Machine-learning estimates for real and hypothetical materials.

GaF3 (10-14) [R-3c] on top of GaSe (0001) [P63/mmc] by ML-r2SCAN+rVV10 (remark: this method failed a lab check) → W_sep 0.17 J m⁻²
InAlAs2 (110)/PdCu interface by ML-r2SCAN with HSE06 band edges (remark: this method failed a lab check) → electron injection barrier 0.59 eV
TiHfCd2O6 [P4mm], niobium incorporated on the hafnium sublattice, optimal growth conditions for forming the defect by ML-r2SCAN with HSE06 band edges (remark: further charges may be stable) → defect formation enthalpy with the Fermi energy at midgap -0.26 eV
In9Tl12Sc3Te2S27 [P1] by ML-r2SCAN → estimated band-gap energy 0.96 eV
NpYLi2Cl6F4 [C2] by ML-r2SCAN → estimated band-gap energy 1.02 eV
CrMg3N4 [Pmn21] by ML-r2SCAN → ion-clamped dielectric constant 5.56
amorphous Ta0.78Ba0.15Hf0.07O2.24 by ML-r2SCAN (remark: a learned potential made the glass) → static relative permittivity 17.9
AlN [P63mc], Er on Al's site, in the growth that favours it most by ML-r2SCAN with HSE06 band edges (remark: further charges may be stable) → defect formation enthalpy with the Fermi energy at midgap 1.86 eV
Hf on HfSiO4, interfacial oxygen 2 nm⁻² by ML-r2SCAN (remark: a learned potential made the glass) → unrelaxed work of separation 2.71 J m⁻²
ThGeTe [Imm2] by ML-r2SCAN → bulk modulus K 78 GPa
Al3Sr3Ge2SbO14 [P321], lithium incorporated on the strontium sublattice by ML-DD-RSH-CAM (remark: further charges may be stable) → acceptor ionization energy (0/-1) 2.60 eV
junction between Zn0.1875Cd0.8125S0.0625Se0.9375 and Mg0.625Hg0.375S (substrate: MgSe(110)) by ML-HSE06+SOC (remark: this method failed a lab check) → barrier height for holes going from Zn0.1875Cd0.8125S0.0625Se0.9375 to Hg0.375Mg0.625S 0.62 eV